Values estimated by a neural network for real and hypothetical materials:

Pd-Ga compound Pd8Ga in I4/mmm | ML-DFT-r2SCAN | solar energy absorption of an opaque layer 27.2 %
zirconium aluminum germanide (Zr4AlGe) in I422 | ML-DFT-r2SCAN | solar energy absorption of an opaque layer 44.9 %
Rh-Zn-Sn compound Rh4Zn3Sn in Im-3m | ML-DFT-r2SCAN | solar energy absorption of an opaque layer 43.2 %
Mg-Rh-In compound MgRhIn in I4mm | ML-DFT-r2SCAN | solar energy absorption of an opaque layer 47.3 %
Ta-Ni compound TaNi2 in Immm | ML-DFT-r2SCAN | solar energy absorption of an opaque layer 43.6 %
Y-Au compound YAu3 in R-3m | ML-DFT-r2SCAN | solar energy absorption of an opaque layer 33.8 %
Mg-Zn-Ga compound Mg2ZnGa in P21/m | ML-DFT-r2SCAN | solar energy absorption of an opaque layer 27.7 %
YZn5Ga2 in Immm | ML-DFT-r2SCAN | solar energy absorption of an opaque layer 36.8 %
palladium zirconium silicide (Pd8Zr2Si) in C2/m | ML-DFT-r2SCAN | solar energy absorption of an opaque layer 44.8 %
Tm3Al3In3Cu6Se12S4 in P21/c | ML-r²SCAN+rVV10 | solar energy absorption of an opaque layer 75.0 %
nickel molybdenum silicide (NiMo2Si2) in Fm-3m | ML-DFT-r2SCAN | solar energy absorption of an opaque layer 43.0 %
Ba2TeAu4Zn3 in P-4m2 | ML-DFT-r2SCAN | solar energy absorption of an opaque layer 40.8 %
scandium titanium tantalum nitride (Sc3Ti4TaN8) in R-3m | ML-DFT-r2SCAN | solar energy absorption of an opaque layer 30.9 %
Ca-Pd-Zn compound Ca3Pd4Zn4 in I-43m | ML-DFT-r2SCAN | solar energy absorption of an opaque layer 33.6 %
Ti2Ir3In2 in R-3m | ML-DFT-r2SCAN | solar energy absorption of an opaque layer 50.1 %
calcium nickel germanide (CaNi3Ge2) in C2/m | ML-DFT-r2SCAN | solar energy absorption of an opaque layer 40.8 %